Machine-learning estimates, not calculations

formula, space group, case, method, result
rhombohedral AlLaO₃, R3̄c, tin-on-lanthanum substitution adjacent to a beryllium-on-aluminum substitution, ML-predicted DFT-HSE06, "E_bind (Be_Al⁰ + Sn_La¹⁺ ⇌ (Be_Al–Sn_La)¹⁺, positive means attraction) 0.33 eV"
wurtzite ZnO, P63mc, Cd on Zn's site next to a vacancy of Zn, ML-DFT-HSE06, "E_bind (neutral defects, positive means attraction) 0.45 eV"
4H-SiC, -, gallium-on-silicon substitution adjacent to a gallium-on-carbon substitution, ML-predicted DFT-HSE06, "E_bind (Ga_C⁰ + Ga_Si¹⁻ ⇌ (Ga_C–Ga_Si)¹⁻, positive means attraction) 0.24 eV"
diamond (C), -, substitutional vanadium impurity adjacent to a substitutional oxygen impurity, ML-predicted DFT-HSE06, "E_bind (EF at the CBM, positive means attraction) 3.95 eV"